Q: What does ML-r²SCAN + SOC give for Ba(NH3)2(AlH4)2 [Pbcn]?
A: The coefficient α of the linear-in-k spin splitting in the conduction band is 0.0000 eV Å.

Task: estimate the ML-r²SCAN + SOC result for Ce3Al8C9N24 [P-4].
Answer: coefficient α of the linear-in-k spin splitting in the conduction band 0.0561 eV Å

Q: What does ML-r²SCAN + SOC give for Pb2ZnBr6 [P-3]?
A: The coefficient α of the linear-in-k spin splitting in the conduction band is 0.0000 eV Å.

Q: What does ML-r²SCAN + SOC give for HgPdSe2 [Cm]?
A: The coefficient α of the linear-in-k spin splitting in the conduction band is 0.2588 eV Å.